Estimated by a model fitted to DFT

Fm-3m Ag(110) on Fm-3m SnTe(111) by ML-predicted r²SCAN+rVV10 (remark: this method failed a lab check: work of separation) -> ideal work of separation (W_sep) 0.99 J/m2
sodium chloride (110) [Fm-3m]/zinc monoarsenide (010) [Pbca] by ML-predicted r²SCAN+rVV10 -> ideal work of separation (W_sep) 0.38 J/m2
Pnma TiSi(001) on P42/mnm RuO2(100) by ML-predicted r²SCAN+rVV10 -> ideal work of separation (W_sep) 3.8 J/m2
P4/mmm Ba2Nb5O9(001) on I4/mmm In(110) by ML-predicted r²SCAN+rVV10 -> ideal work of separation (W_sep) 0.9 J/m2
tantalum phosphide (103) [I41md]/tellurium dioxide (110) [P41212] by ML-predicted r²SCAN+rVV10 (remark: this method failed a lab check: work of separation) -> ideal work of separation (W_sep) 1.05 J/m2
NbGa3(001) [I4/mmm]/copper germanide (100) [Pmmn] by ML-predicted r²SCAN+rVV10 -> ideal work of separation (W_sep) 2.63 J/m2
HfW2(100) [Fd-3m]/scandium trialuminide (100) [Pm-3m] by ML-predicted r²SCAN+rVV10 -> ideal work of separation (W_sep) 4.11 J/m2
Pm-3m TbHg(111) on P4/mbm Nb3B2(100) by ML-predicted r²SCAN+rVV10 -> ideal work of separation (W_sep) 3.36 J/m2
P-6m2 TaN(10-10) on Pm-3m TbZn(100) by ML-predicted r²SCAN+rVV10 -> ideal work of separation (W_sep) 3.1 J/m2
Pnma TiB(210) on F-43m LuNiSb(100) by ML-predicted r²SCAN+rVV10 (remark: this method failed a lab check: work of separation) -> ideal work of separation (W_sep) 2.75 J/m2
Co(0001) on TaSi2(0001) (C40 structure) by ML-predicted r²SCAN+rVV10 (remark: this method has passed no lab check, and failed one on pairs that react) -> separation work 4.45 J/m2
I4/m Ti5Se4(110) on Immm Nb3B4(001) by ML-predicted r²SCAN+rVV10 -> ideal work of separation (W_sep) 2.56 J/m2